Surrogate-model predictions

Crystal	Theory	Remark	Work of interfacial separation per unit area [J/m^2]
Al3Sc(111) on CeO2(110) (fluorite structure)	ML-predicted r²SCAN+rVV10	this method failed a lab check: a work of adhesion's change between two substrates	2.12